compound  space group  system  theory  remark  result
CdSnSbP  No. 9  point defect Mn_Sn  an ML model of the study of a defect (r²SCAN+rVV10, against HSE06's band edges)  further charges may be stable  energy of formation of the defect with the Fermi energy at the gap centre, in the growth limit that favours it 1.3 eV
NiAl₆ (010) surface  No. 63  -  ML-r²SCAN  -  surface formation energy 1.0 J/m2